Rough figures, taken from calculations and perturbed at random

Compound, Case, Method, Migration barrier (in all three dimensions) [eV]
3C-SiC, "Mnᵢ diffusion, 2+ charge state, unpaired electrons: 5", approximate r2SCAN, 2.34